Li3GeSe3 (R-3), (2-1-16) surface by ML-r²SCAN+rVV10 -> valence band maximum below the vacuum level 5.21 eV
CaZrxGe1−xO3 (x = 0.5)/BaxSr1−xTiO3 (x = 0.5) (substrate: SrTiO3(001)) by an ML model of a dielectric-dependent hybrid+SOC (remark: this method failed a lab check) -> barrier height for holes going from CaZr0.5Ge0.5O3 to Ba0.5Sr0.5TiO3 -0.87 eV
Sr2AgGa2 (C2/m) by ML-DFT (r2SCAN) -> estimated band gap 0.00 eV
Sr3Ta4Nb2Pd6O24 (P-1) by ML-DFT (r2SCAN) -> conduction-band effective mass 0.83 m_e